Estimates, from a fitted model

Columns: ML-estimated thermal conductivity κ [W/(m K)]; ML-estimated volume per atom [Å^3]; ML-estimated enthalpy of formation ΔH_f [eV/atom]; ML-estimated characteristic Debye temperature [K]; ML-estimated highest phonon frequency [cm⁻¹]
CuF: 2.26, 13.38, -1.20, 230, 280
Cr0.85Fe0.15GeTe3: 1.47, 27.4, -0.27, 190, 300
Sr0.75Be0.25Se: 2.17, 26.6, -1.92, 250, 420
Sr3Ga2As4: 1.51, 26.7, -0.97, 260, 250
Co0.8W0.2C1.007: 12.4, 8.75, 0.07, 570, 860
Rb3Dy2I9: 0.446, 44.2, -1.65, 110, 150
Mg2Ge0.28Si0.72: 4.00, 21.4, -0.27, 540, 280
GdFeAs3 [Pbcm]: 1.95, 18.46, -0.74, 310, 290
CaYb6Ge7O24: 3.69, 12.52, -2.84, 450, 860
Sm3Ga2Au3O12: 2.65, 13.10, -2.11, 350, 670
Si2Bi2O7: 2.25, 13.88, -2.27, 360, 1000
Cu2Sn0.02Ge0.98S3: 1.92, 18.59, -0.38, 320, 400
BaIn2SnS6: 0.84, 24.9, -1.06, 230, 360
YbPtP: 8.8, 18.02, -1.30, 230, 300
LaSc0.92Fe0.08O3: 4.18, 13.05, -3.80, 510, 670
F2O6P2Sn [P-3m1, #164]: 3.80, 13.50, -2.44, 370, 1300
Zr3Ni3As4: 4.45, 15.79, -0.94, 380, 300
Cu0.4125Ag0.1375Na0.4InTe2: 0.90, 31.9, -0.45, 160, 200
TaGeS3: 2.33, 20.5, -0.83, 260, 430
NaCl0.98F0.02: 5.4, 22.3, -2.14, 320, 180
TlAl0.05Ga0.95S2: 0.78, 24.3, -0.73, 190, 430
CuCr0.8Sn1.2S4: 1.24, 19.20, -0.62, 300, 380
Hg0.78Zn0.22Te: 1.07, 32.4, -0.23, 150, 170
Ba2SrSc2O6: 1.96, 16.00, -3.46, 390, 680
Ca6SnC3O10: 2.19, 14.10, -2.51, 390, 1400
Zr10NiSb5: 6.5, 21.6, -0.82, 300, 260
RbTl2Br3: 0.353, 35.8, -1.23, 110, 100
YErYbLuSi4O13.3Pt0.7 [C2/m]: 3.69, 13.03, -3.39, 460, 1100
Sc6Mo8O33: 3.62, 17.11, -2.60, 320, 980
NaY(SeO4)2: 2.82, 12.84, -1.77, 390, 910
Nb3Fe0.75Mn0.25S6 [P6322]: 3.01, 17.64, -1.19, 360, 420
KV5MgH16O22: 1.78, 10.42, -1.68, 400, 2700